ordered Hf0.5Ti1.5SnIr2Au (space group P-43m); ML-r2SCAN; bulk modulus B: 193 GPa